Within ML-DFT-HSE06, Rb5MnWF14 (P21212) is found to have a predicted band gap of 3.18 eV.
CuBaCsAs (Pbcm) was studied in ML-DFT-HSE06, where its predicted band gap equals 0.00 eV.
Sc6Sr3SiSb4Te19 (P-3) was studied in ML-HSE06 with spin-orbit coupling, where its predicted band gap equals 0.89 eV.
C22H32F2O5 (P1) was studied in ML-DFT-HSE06, where its predicted band gap equals 5.31 eV.